Machine-learning estimates, not calculations

YbIn(111) with a Gd2BiO2(001) overlayer
functional: ML-estimated r2SCAN+rVV10
work of separation: 1.65 J/m2

Pb3O4(110) with a LaOF(101) overlayer
functional: ML-estimated r2SCAN+rVV10
work of separation: 0.46 J/m2

MgO(100) with a CrO2(101) overlayer
functional: ML-estimated r2SCAN+rVV10
remark: this method failed a lab check: work of separation
work of separation: 1.06 J/m2

P4/mmm TaRu(101) on P-6m2 TaN(11-20)
functional: ML-estimated r2SCAN+rVV10
work of separation: 4.14 J/m2

Li(110) on N-ended Ti3AlN(111) (antiperovskite structure)
functional: ML-estimated r2SCAN+rVV10
remark: this method has passed no lab check, and failed one on pairs that react
work of separation: 2.08 J/m2

Fd-3m MgSc2S4(100) on Fm-3m Rb2O(100)
functional: ML-estimated r2SCAN+rVV10
work of separation: 0.78 J/m2

ScNi2(111) with a RuB2(100) overlayer
functional: ML-estimated r2SCAN+rVV10
work of separation: 4.46 J/m2

W2C(101) with a NbAu2(10-10) overlayer
functional: ML-estimated r2SCAN+rVV10
work of separation: 5.5 J/m2

Si3Ge(112) [diamond structure (110)] with a Sr3V2O8(01-12) overlayer
functional: ML-estimated r2SCAN+rVV10
work of separation: 1.4 J/m2

NbTe2(10-1) with a Fe(110) overlayer
functional: ML-estimated r2SCAN+rVV10
work of separation: 1.76 J/m2

Sn2S3(001) with a TiSi2(111) [Fddd] overlayer
functional: ML-estimated r2SCAN+rVV10
remark: this method failed a lab check: work of separation
work of separation: 0.6 J/m2

HoMg(100) with a VRh3(100) overlayer
functional: ML-estimated r2SCAN+rVV10
work of separation: 4.31 J/m2